A fitted model's guesses (not first-principles results)

Calculations on a film of CaBi₂ on InP(100) with ML-r2SCAN with HSE06 band edges (remark: this method failed a lab check) yield a Schottky barrier Φ_n of 0.12 eV.
Calculations on AgPt₆Ta in P4/mmm with ML-r²SCAN yield an ω_p of 4.52 eV.
Calculations on a-Se-Ge-Te (30 at.% Ge and 7 at.% Te, balance Se) with ML-r2SCAN+rVV10 (remark: a learned potential made the glass) yield a mass per unit volume of 4.24 g/cc.
Calculations on AlAgSrTe₃ in P2₁/m with ML-r2SCAN+rVV10 yield a ΔE_f of -0.87 eV/atom.
Calculations on Ir₄Ti₃U₂ in P2₁/c with ML-r²SCAN yield an ω_p of 1.61 eV.
With ML-r2SCAN with HSE06 band edges, we obtain for a film of HfOs on Si(111), with interfacial O (remark: this method failed a lab check) a Schottky barrier Φ_n of 0.41 eV.
With ML-r²SCAN, we obtain for MgMn₂CoN₄ in I4̄ a bulk elastic modulus of 159 GPa.
With ML-r2SCAN+rVV10 with HSE06 band edges, we obtain for the Fm3̄m Ag(110)/Fm3̄m Rb₂PbCl₆(111) contact (remark: this method failed a lab check) a Schottky barrier Φ_n of -0.07 eV.